{"compound": "CsPuS₃Zn", "space_group": "Cmcm, orthorhombic", "method": "ML-r2SCAN+rVV10 shifted to the HSE06 gap", "nc(589 nm)": 2.38}